Properties predicted by machine learning for real and hypothetical materials:

formula	symmetry	case	theory	remark	result
2L-Sb2Se2Te	-	-	ML-r2SCAN+rVV10	this method failed a lab check	separation energy per unit area 0.31 J/m^2
KTa0.75Nb0.25O3/K0.5Na0.5Ta0.25Nb0.75O3 on BaZr0.25Ge0.75O3(001)	-	-	an ML model of a dielectric-dependent hybrid+SOC	this method failed a lab check	VBO (KTa0.75Nb0.25O3 − K0.5Na0.5Ta0.25Nb0.75O3) -0.1 eV
Al1 In4 La1 Pd7	I-4, No. 82	-	ML-r2SCAN	-	shear modulus G 31 GPa
InSb3S6	R3m	(01-15) surface, from the bulk band edges	ML-r2SCAN+rVV10	-	ionization potential (IP) 5.4 eV
YMnHfO5	P-1	-	ML-r2SCAN+U	-	me* 2.6 m₀
LaSc0.25Ga0.75O3/PbZrO3 heterojunction, pseudomorphic on KTa0.25Nb0.75O3(001)	-	-	an ML model of a dielectric-dependent hybrid+SOC	this method failed a lab check	VBO (LaGa0.75Sc0.25O3 − PbZrO3) -0.8 eV
TmTa5B12	Pmmm	-	ML-r2SCAN, from the Fermi surface	-	average unscreened plasma frequency 5.7 eV
Sr2SnTe2PdSe2	P21/c	-	ML-r2SCAN+rVV10	-	me* 0.4 m₀
a-HfO2/Ag3Pt interface	-	-	ML-r2SCAN	a learned potential made the glass; this method failed a lab check	Φm,eff 4.3 eV
YPd3(100) on top of Ti3AlC(100)	-	-	ML-r2SCAN+rVV10	this method failed a lab check	work of separation per unit area 4.0 J/m^2
Fm-3m CaSe(100) on 6H SiC(10-10)	-	-	ML-r2SCAN+rVV10 with HSE06 band edges	-	VBO (CaSe − SiC) -0.2 eV
amorphous As49Sb8Se43	-	-	ML-HSE06	a learned potential made the glass	estimated band gap excluding tail states 1.9 eV